# Predictions of a model fitted to DFT for real and hypothetical materials (not first-principles results)

We ran ML-r2SCAN+rVV10 on As1 Au1 La4 Te2 [P2/m] and found that its E_f is -1.57 eV/atom. When Au2 Ge1 Mo1 O6 [P4̄] is calculated with ML-r2SCAN, the predicted bandgap energy is 0.49 eV. When a neutral vacant sulfur site in Co2 Ge1 S4 [Pca2₁] (under sulfur-rich conditions) is calculated with ML-r2SCAN, the energy of formation is 2.05 eV. When the Ir(001)/YOF(0001) (rhombohedral oxyfluoride structure) interface is calculated with ML-r2SCAN+rVV10 with HSE06 band edges, the electron Schottky barrier is 4.03 eV.